Approximate values from a learned model for possibly hypothetical materials.

Calculations on substitutional Ho on the Ga site in CuZn2GaS4 (I-4) (in the growth regime where the defect forms most readily) with ML-r2SCAN with HSE06 band edges (remark: further charges may be stable) yield a defect formation enthalpy with the Fermi energy at midgap of 1.41 eV. Calculations on Bi4O7 (Cmcm) with ML-r2SCAN yield an average lattice thermal conductivity κL at room temperature without isotope scattering (Boltzmann transport equation, r2SCAN) of 1.30 W m⁻¹ K⁻¹. With ML-r2SCAN, we obtain for Co16Ru47In (Cm) an elastic shear modulus of 156 GPa. With ML-r2SCAN+rVV10 with HSE06 band edges, we obtain for cubic ZrIr3(100) on an orthorhombic KNbO3(010) substrate (remark: this method failed a lab check) an n-type barrier height of -0.13 eV. Calculations on Zn5Ge2AsP5 (Pmmn) with ML-DD-r2SCANH with spin-orbit coupling yield a predicted bandgap of 0.92 eV. With ML-r2SCAN, we obtain for Y4C2SbS (P4/mmm) a predicted bandgap of 0.00 eV. Calculations on amorphous Ti53Ca47 oxide with ML-r2SCAN (remark: a learned potential made the glass) yield a static relative permittivity of 18.9. Calculations on V_O migration in SrPd(PO4)2 (C2/c) (ion charge: -2, path: the easiest) with ML-r2SCAN+rVV10 on a learned potential's paths yield a migration energy of 0.99 eV. With ML-r2SCAN+rVV10 with HSE06 band edges, we obtain for rhombohedral NaInSe2(01-12) deposited on orthorhombic CaPtO3(010) a valence band offset of NaInSe2 with respect to CaPtO3 of -0.25 eV. Calculations on Ga0.4375In0.5625As/In0.3125Al0.6875As0.5625Sb0.4375, coherently strained to (001)-oriented InP with ML-HSE06 with spin–orbit coupling (remark: this method failed a lab check) yield a valence band offset of In0.5625Ga0.4375As with respect to In0.3125Al0.6875As0.5625Sb0.4375 of -0.17 eV. With ML-r2SCAN, we obtain for the (001) surface of Ca2Sc8Pt9 (I4/mmm) a surface energy of 0.53 J/m². Calculations on BeSiB2As4 (I-4) with ML-r2SCAN+rVV10 yield an average lattice thermal conductivity κL at room temperature without isotope scattering (Boltzmann transport equation, r2SCAN) of 162 W m⁻¹ K⁻¹. With ML-r2SCAN, we obtain for Al4In4Ga8Se21S3 (P4mm) an electronic part of the relative permittivity at the r²SCAN level of 5.75. With ML-r2SCAN, we obtain for Co0.52W0.23Ti0.08B0.17 metallic glass (remark: a learned potential made the glass; the modulus is about 15% above a fully relaxed glass's) a tensile modulus of 200 GPa. With ML-r2SCAN+U+rVV10, we obtain for CsMnCrInCl6 (P21/c) an elastic shear modulus of 9.4 GPa. With ML-r2SCAN+rVV10, we obtain for orthorhombic BaSi2O5(100) on cubic BaSnO3(100) (remark: this method failed a lab check) a work of separation of 1.10 J/m². Calculations on Mg(HSO4)2 (P2_1/c) with ML-r2SCAN yield an electron band mass of 0.55 mₑ. With ML-HSE06, we obtain for NiSiF6 (R-3) an electronic part of the relative permittivity (εel) of 2.12. Calculations on the (0001) surface of YCrSeO6 (P-31c) with ML-r2SCAN+U+rVV10 yield a VBM depth below vacuum of 4.88 eV. Calculations on LaAg3Sn2 (C2/m) with ML-r2SCAN+rVV10 yield an E_f of -0.37 eV/atom. Calculations on Mg2GeO4 (Fd-3m) with ML-r2SCAN yield an electronic part of the relative permittivity at the r²SCAN level of 3.21. With ML-HSE06, we obtain for RbNaSiS2O (P2_1) a predicted bandgap of 4.65 eV. Calculations on the (011) surface of V2O2(SeO4) (Ccce) with ML-r2SCAN yield a surface energy of 0.42 J/m². With ML-HSE06, we obtain for Na3Cr3SnO8 (R-3m) a predicted bandgap of 4.58 eV. With ML-r2SCAN, we obtain for amorphous SiO2/HfO2 with a mixed-oxide dipole layer (75% Nd, 25% W) (remark: a learned potential made the glass; this method failed a lab check; the HfO2 is largely crystalline) a ΔVT of -0.427 V. Calculations on KCu(SeO4)(OLi) (P2_1/m) with ML-r2SCAN and HSE06 yield an εs of 6.7. Calculations on a-Zn0.39Sn0.36Al0.25O1.485 with ML-r2SCAN+rVV10 (remark: a learned potential made the glass) yield a formation energy of -2.06 eV/atom. Calculations on Ca0.5Ba0.5HfO3/KTaO3, coherently strained to (001)-oriented NdScO3 with an ML model of a dielectric-dependent hybrid with spin–orbit coupling (remark: this method failed a lab check) yield a conduction band offset of KTaO3 with respect to Ba0.5Ca0.5HfO3 of -2.02 eV. Calculations on the (111) surface of La2AgZn3Ge4 (P-4m2) with ML-r2SCAN yield a surface energy of 0.83 J/m². With ML-r2SCAN, we obtain for ScPdSn (P-62m) a plasma energy of 3.02 eV. Calculations on Cu on In's site in InAl3P4 (P-43m) with an ML model of the study of a defect (r2SCAN, against HSE06's band edges) (remark: further charges may be stable) yield a defect formation energy at mid-gap under the most favorable growth conditions of 1.49 eV. With ML-r2SCAN with HSE06 band edges, we obtain for F on O's site in P2O5 (P4122) (remark: further charges may be stable) a (0/+) CTL above the VBM of 4.50 eV.